Estimates, from a fitted model

For each compound: ML-estimated band gap [electron volts]; ML-estimated shear modulus [GPa]; ML-estimated ΔH_f [eV/atom]; ML-estimated maximum zone-centre phonon frequency [cm-1]; ML-estimated Young's modulus [gigapascals]
KPb0.13Sn0.87I3 is 1.5, 7.1, -0.96, 129, 18.0
AgTe2Pr is 1.1, 22, -1.11, 145, 57
CsIn0.17W1.83O6 is 3.4, 35, -2.26, 1016, 90
LiTa3(YO3)4 is 2.4, 71, -3.41, 765, 187
RbAg5Te3 is 0.61, 11, -0.34, 165, 29.9
Cu1.92Ni0.08Co4Gd2O11 is 0.9, 71, -1.89, 653, 181
Ca0.94Sm1.06CoO4 is 2.1, 74, -2.83, 685, 185
CsPbBr0.68Cl2.32 is 2.8, 8, -1.61, 155, 22.2
V4Na2O11 is 1.2, 31, -2.39, 998, 79
Sr2DyTaO6 (Fm-3m, no. 225) is 4.6, 79, -3.48, 832, 198
Ca5B0.75Au2.25O9F is 2.9, 37, -2.45, 998, 97
Bi0.06W0.94O3 is 2.7, 71, -2.12, 1033, 171
Sm3Sb11Te3S18 is 1.0, 21, -0.68, 304, 49.1
YSiAgO4 is 4.1, 45, -2.83, 952, 117
Co2.26Al0.74O4 is 2.0, 80, -1.88, 723, 212
Y0.55VBi0.45O4 is 2.6, 42, -2.60, 893, 112